Machine-learning estimates, not calculations

Task: estimate the estimated hybrid DFT (HSE06) result for K on Hf's site next to Nb on Hf's site in HfO2 (Pca21) (remark: shallow levels aren't counted).
Answer: ε(0/2-) − E<sub>v</sub> 1.57 eV

Q: What does surrogate hybrid DFT (HSE06) give for a pair made of W incorporated on the Si sublattice and a H interstitial in 4H-carborundum (remark: shallow levels aren't counted)?
A: The ε(+/0) − E<sub>v</sub> is 1.67 eV.